Surrogate-model predictions

1. wurtzite AlN (space group P63mc), Be on Al's site next to P on Al's site: ML-estimated HSE06 association energy for neutral pair from neutral constituents (isolated defects minus complex) 3.32 eV
2. α-quartz O2Si (space group P3_221), Re on the Si site neighboring B on the Si site (ReSi–BSi): ML-HSE06 association energy for (B_Si-Re_Si)⁺ formed from B_Si⁰ + Re_Si⁺ (isolated defects minus complex) 1.97 eV
3. hexagonal GeO2, vanadium at an interstitial site neighboring Zr on the Ge site: ML-estimated HSE06 association energy for neutral pair from neutral constituents (isolated defects minus complex) 0.54 eV
4. θ-Al2O3 (space group C2/m), Mn at an interstitial site neighboring H at an interstitial site (Mn_i–H_i): surrogate HSE06 association energy for (H_i-Mn_i)⁴⁺ formed from H_i⁺ + Mn_i³⁺ (isolated defects minus complex) -1.34 eV
5. m-O2Zr, N at an interstitial site neighboring Y on the Zr site (N_i–Y_Zr): estimated HSE06 association energy for (Y_Zr-N_i)²⁻ formed from Y_Zr⁻ + N_i⁻ (isolated defects minus complex) 0.01 eV
6. anatase (O2Ti), Li on the Ti site neighboring Ba on the Ti site (LiTi–BaTi): ML-predicted HSE06 association energy for Fermi level at the host's own trapped hole's level (isolated defects minus complex) 0.46 eV
7. GaP, Mn at an interstitial site neighboring Na on the Ga site (Mn_i–Na_Ga): ML-estimated HSE06 association energy for (Na_Ga-Mn_i)²⁻ formed from Na_Ga²⁻ + Mn_i⁰ (isolated defects minus complex) 0.39 eV
8. cubic AsB, Sn on the B site neighboring Si on the B site (SnB–SiB): surrogate HSE06 association energy for (Si_B-Sn_B)⁰ formed from Si_B⁺ + Sn_B⁺ + 2 e⁻ (isolated defects minus complex) -0.38 eV
9. 4H-SiC (space group P63mc), vanadium (V, which isn't a vacancy) on C's site next to a vacancy of Si: ML-estimated HSE06 association energy for (vanadium_C-V_Si)²⁺ formed from vanadium_C²⁺ + V_Si⁰ (isolated defects minus complex) 3.83 eV
10. diamond cubic Si (space group Fd-3m), Pd on Si's site next to S on Si's site: surrogate HSE06 association energy for (Pd_Si-S_Si)⁺ formed from Pd_Si⁰ + S_Si⁺ (isolated defects minus complex) 1.54 eV
11. InP, Zr on the In site neighboring Sn on the In site (ZrIn–SnIn): ML-estimated HSE06 association energy for (Sn_In-Zr_In)²⁺ formed from Sn_In⁺ + Zr_In⁺ (isolated defects minus complex) -0.28 eV
12. wurtzite BeO (space group P6_3mc), Cu at an interstitial site neighboring Mo on the Be site (Cu_i–Mo_Be): surrogate HSE06 association energy for (Mo_Be-Cu_i)³⁺ formed from Mo_Be²⁺ + Cu_i⁺ (isolated defects minus complex) -1.17 eV
13. cubic diamond (C), Si substitutional neighboring a N substitutional (SiC–NC): estimated HSE06 association energy for (N_C-Si_C)⁺ formed from N_C⁺ + Si_C⁰ (isolated defects minus complex) 1.14 eV
14. GaN, Sb on the Ga site neighboring Ge on the Ga site (SbGa–GeGa): estimated HSE06 association energy for neutral pair from neutral constituents (isolated defects minus complex) -0.43 eV
15. ferroelectric orthorhombic HfO2, Co at an interstitial site neighboring an O-site vacancy (Co_i–V_O): estimated HSE06 association energy for EF at midgap (isolated defects minus complex) 0.32 eV
16. zinc-blende GaAs (space group F-43m), Be on Ga's site next to In on Ga's site: surrogate HSE06 association energy for (Be_Ga-In_Ga)⁻ formed from Be_Ga⁻ + In_Ga⁰ (isolated defects minus complex) 0.02 eV
17. HfZrO4 (space group Pc), Mn on Hf's site next to interstitial O, an ordered alloy: ML-HSE06 association energy for (Mn_Hf-O_i)⁵⁻ formed from Mn_Hf³⁻ + O_i²⁻ (isolated defects minus complex) -0.2 eV
18. 2H-S2W, W antisite on the S site neighboring Si on the W site (WS–SiW): estimated HSE06 association energy for neutral pair from neutral constituents (isolated defects minus complex) 0.39 eV
19. bixbyite In2O3, C at an interstitial site neighboring Zr on the In site (C_i–Zr_In): surrogate HSE06 association energy for Fermi level at the host's own trapped hole's level (isolated defects minus complex) -1.38 eV
20. TeZn, Co at an interstitial site neighboring Al on the Zn site (Co_i–Al_Zn): ML-HSE06 association energy for (Al_Zn-Co_i)⁰ formed from Al_Zn⁺ + Co_i⁻ (isolated defects minus complex) 0.53 eV
21. InGaZnO4 (space group P2/m), P on O's site next to Sc on In's site, an ordered alloy: surrogate HSE06 association energy for neutral pair from neutral constituents (isolated defects minus complex) 0 eV
22. sphalerite (SZn), Mn at an interstitial site neighboring Se on the S site (Mn_i–Se_S): ML-predicted HSE06 association energy for EF at the VBM (isolated defects minus complex) -0.13 eV
23. β-N4Si3, Nb on the Si site neighboring C on the N site (NbSi–CN): ML-estimated HSE06 association energy for neutral pair from neutral constituents (isolated defects minus complex) 2.36 eV
24. zircon-type HfO4Si, W on the Si site neighboring Ni on the Si site (WSi–NiSi): ML-estimated HSE06 association energy for (Ni_Si-W_Si)²⁻ formed from Ni_Si²⁻ + W_Si⁰ (isolated defects minus complex) 0.25 eV
25. 2H-MoS2 (space group P6_3/mmc), Mo-site vacancy neighboring Si on the S site (VMo–SiS): estimated HSE06 association energy for EF at the VBM (isolated defects minus complex) 2.95 eV
26. zinc-blende SiGe (space group F-43m), Ga on Si's site next to interstitial Na, an ordered alloy: surrogate HSE06 association energy for neutral pair from neutral constituents (isolated defects minus complex) 1.54 eV
27. beta-Ga2O3, Fe at an interstitial site neighboring Li on the Ga site (Fe_i–Li_Ga): ML-predicted HSE06 association energy for (Li_Ga-Fe_i)⁰ formed from Li_Ga²⁻ + Fe_i²⁺ (isolated defects minus complex) 2.73 eV
28. MgO, Li on the Mg site neighboring Hf on the Mg site (LiMg–HfMg): estimated HSE06 association energy for (Hf_Mg-Li_Mg)⁻ formed from Hf_Mg⁰ + Li_Mg⁻ (isolated defects minus complex) 0.22 eV
29. cubic O3Y2 (space group Ia-3), Y-site vacancy neighboring C on the O site (VY–CO): ML-predicted HSE06 association energy for (C_O-V_Y)⁻ formed from C_O²⁺ + V_Y³⁻ (isolated defects minus complex) 3.78 eV
30. h-BN (space group P6_3/mmc), P on the N site neighboring Lu on the B site (PN–LuB): ML-HSE06 association energy for EF at the CBM (isolated defects minus complex) 1.15 eV
31. sinoite (N2OSi2), N antisite on the O site neighboring Ga on the Si site (NO–GaSi): ML-HSE06 association energy for EF at the VBM (isolated defects minus complex) 1.77 eV